compound	space group	functional	result
MnNbCuB₄	Imm2	ML-DFT (r2SCAN)	cell volume per atom 9.1 Å³ per atom
SrZn2Ga3	P6/mmm	ML-DFT (r2SCAN)	optical reflectivity R at 550 nm 69 %
RuYGeSi	P2₁/m	ML-DFT (r2SCAN)	volume-normalised absorption cross-section of a small spherical particle in water over 700–1350 nm 7.2 μm²/μm³
ordered Mg₃.₇₅Zn₁.₂₅Si	Imm2	ML-DFT (r2SCAN)	elastic tensor component C12 34 GPa
NiFeMgO₆	P312	ML-r²SCAN+U	elastic tensor component C44 60 GPa
Pd8Al2Ag	C2/m	ML-DFT (r2SCAN)	unscreened Drude ħω_p 4.7 eV
Zn₂Ag₂SrB	P4/mmm	ML-DFT (r2SCAN)	DOS(EF) 0.36 per eV per atom
GeMo	Imma	ML-DFT (r2SCAN)	wavelength of the reflectance dip 553 nm